Estimates, from a fitted model

If I recall correctly, Al4In9Ga4As17 has an ML-estimated effective electron mass of 0.0349 m₀.